formula  symmetry  case  method  result
CaTcO3  Pnma  (001) surface  ML-r2SCAN  E_ads(O) from r2SCAN 0.11 eV
CaSiP2 (101) surface  I-42d  -  ML-RPBE  H adsorption energy (RPBE) -0.16 eV
Mn3ZnAs16 (110) surface  Pmm2  -  ML-r2SCAN  E_ads(H) from r2SCAN -0.12 eV
TiRh2 (111) surface  Fd-3m  -  ML-r2SCAN  DFT-r2SCAN OH adsorption energy -1.69 eV
Ba2CuSe3 (311) surface  P4/mmm  -  ML-RPBE  N adsorption energy (RPBE) 2.02 eV
Sr2AuGaN  P21/m  (10-1) surface  ML-RPBE  N adsorption energy (RPBE) 0.63 eV
MgCu3Ag16Pt9 (001) surface  P4mm  -  ML-BEEF-vdW, on RPBE's structures  adsorption energy ΔE_ads of HCOO calculated with the BEEF-vdW functional -0.90 eV
ZrPtMg  P-62m  (11-21) surface  an ML model of the study of adsorption in HSE06+D4 (starting from r2SCAN's structures)  H adsorption energy (HSE06+D4) -1.06 eV
Ni15ZnSn4 (203) surface  P4/mmm  -  ML-RPBE  O adsorption energy (RPBE) 0.12 eV
CuRh (001) surface  P4/nmm  -  ML-r2SCAN  DFT-r2SCAN NH3 adsorption energy -0.67 eV
MoZr4N4 (001) surface  I4/m  -  ML-RPBE  H adsorption energy (RPBE) -0.51 eV
Hf3Rh2  I4/mmm  (001) surface  ML-r2SCAN  E_ads(H) from r2SCAN -0.63 eV
LaGaO3 (012) surface  Pcca  -  an ML model of the study of adsorption in HSE06+D4 (starting from r2SCAN+rVV10's structures)  energy of adsorption of CO from the D4-corrected HSE06 hybrid functional -0.46 eV
AlRb4N3 (10-10) surface  P63/mmc  -  ML-r2SCAN  DFT-r2SCAN OH adsorption energy -1.25 eV
Ba4AuSe3 (100) surface  Pm-3m  -  ML-r2SCAN  E_ads(H) from r2SCAN -0.25 eV
Pd8SbP2 (51-2) surface  C2/m  -  ML-RPBE  H adsorption energy (RPBE) -0.17 eV
Ta9S5  Aem2  (100) surface  ML-RPBE  H adsorption energy (RPBE) -0.39 eV
Na5Sb8 (11-1) surface  C2/m  -  ML-r2SCAN  E_ads(F) from r2SCAN -0.99 eV
Pt3Sn2 (20-21) surface  P63/mmc  -  an ML model of the study of adsorption in HSE06+D4 (starting from r2SCAN's structures)  energy of adsorption of CO from the D4-corrected HSE06 hybrid functional -1.52 eV
PuZrInO5 (100) surface  P2/c  -  ML-r2SCAN  E_ads(S) from r2SCAN -0.01 eV
La4FeIn (114) surface  Immm  -  an ML model of the study of adsorption in HSE06 (starting from r2SCAN's structures)  energy of hydrogen adsorption with the Heyd–Scuseria–Ernzerhof (HSE06) functional -0.97 eV
PtVS2 (10-11) surface  R-3m  -  an ML model of the study of adsorption in HSE06+D4 (starting from r2SCAN's structures)  F adsorption energy (HSE06+D4) -0.54 eV
Ga2UO6  P-31m  (0001) surface  an ML model of the study of adsorption in HSE06+D4 (starting from r2SCAN's structures)  H adsorption energy (HSE06+D4) -0.95 eV
Rh2TiSi  Cmcm  (112) surface  ML-RPBE  DFT-RPBE OH adsorption energy -1.04 eV
Ac2Ni5Au (111) surface  P4/mmm  -  an ML model of the study of adsorption in HSE06+D4 (starting from r2SCAN's structures)  energy of adsorption of CO from the D4-corrected HSE06 hybrid functional -2.50 eV
Fe4Pt5 (001) surface  I4/mmm  -  ML-RPBE  O adsorption energy (RPBE) 1.20 eV
CaAg2AlS4 (001) surface  I-42m  -  ML-BEEF-vdW, on RPBE's structures  E_ads(H) from BEEF-vdW -0.07 eV
PbBi3 (110) surface  Im-3m  -  ML-RPBE  H adsorption energy (RPBE) 0.46 eV
Mg3Mo (211) surface  Fm-3m  -  an ML model of the study of adsorption in HSE06+D4 (starting from r2SCAN's structures)  O adsorption energy (HSE06+D4) -2.24 eV
Ce3DyAl7Ni (101) surface  Pnma  -  ML-RPBE  DFT-RPBE CO adsorption energy -1.55 eV
Co8Si7B7 (0001) surface  R-3m  -  ML-RPBE  O adsorption energy (RPBE) -0.14 eV
Pr5UN6 (101) surface  C2/m  -  an ML model of the study of adsorption in HSE06+D4 (starting from r2SCAN's structures)  energy of adsorption of H2O from the D4-corrected HSE06 hybrid functional -0.80 eV